Machine-learning estimates, not calculations

Formula; Functional; Work of separation [J/m²]
PtGe₂(010)/Cu(111); ML-estimated r2SCAN+rVV10; 2.38